Crystal	Method	Interface energy per unit area [J/m^2]
AlSb(001) contacted by AuIn₂	ML-DFT-r2SCAN	0.53